Output of a DFT surrogate for real and hypothetical materials:

P-43m Cu3VS4(110) on Fd-3m Ge(110), fit 2
functional: ML-r²SCAN+rVV10
remark: this method failed a lab check
work of separation (WoS): 0.99 J/m²

GeO8Ti3 (110) [P4122]
functional: an ML model of the study of adsorption in HSE06+D4 (starting from r²SCAN's structures)
ΔE_ads(H2O) at the HSE06-D4 level: -1.08 eV

As2SbSr2 [P4/mbm]
functional: ML-r²SCAN+rVV10
ħω_p: 2.90 eV

Fe2AsPt [P21/m]
functional: ML-HSE
estimated Eg: 0.00 eV

Al4BrLiSb4 [P-1]
functional: ML-r²SCAN+rVV10
directionally averaged lattice thermal conductivity κl at room temperature for a monoisotopic composition (Peierls–Boltzmann equation, r2SCAN): 4.5 W/m-K

C3NNbTi3 [P4/mmm]
functional: ML-r²SCAN
enthalpy of formation: -1.19 eV per atom

Te44Ge26As14Ta11Se5 glass
functional: ML-HSE
remark: a learned potential made the glass
estimated E_gap (excl. tail states): 1.45 eV

Be2NiO3 [Cc], (010) surface
functional: ML-r²SCAN
ionization energy: 5.38 eV

B6Mo5Sb6W2 [Ia-3]
functional: ML-r²SCAN
ħω_p: 1.99 eV

NbTc–ZrO2 interface
functional: ML-r²SCAN
remark: a learned potential made the glass
work of adhesion Wad for rigid separation: 3.13 J/m²

AsGa8P7 [F-43m], temperature: 300
functional: ML-r²SCAN+rVV10
directionally averaged lattice thermal conductivity κl at room temperature for a monoisotopic composition (Peierls–Boltzmann equation, r2SCAN): 66 W/m-K

rhombohedral AgScO2 (01-12)/orthorhombic YCrO3 (001)
functional: ML-r²SCAN+rVV10
remark: this method failed a lab check
work of separation (WoS): 1.70 J/m²

BRhP [Immm]
functional: ML-r²SCAN, quasi-harmonic to first order
αV/3 at room temperature (r2SCAN): 5.8 ppm/K

In2P4Sr3 [C2/m]
functional: ML-r²SCAN+rVV10
mh: 0.48 m0

CsS4Se [R-3m]
functional: ML-DD-r²SCANH with spin-orbit coupling
estimated Eg: 2.95 eV

ML MoSe2 contacted by TaSe2
functional: ML-r²SCAN+rVV10
work of adhesion W_adh for rigid separation: 0.32 J/m²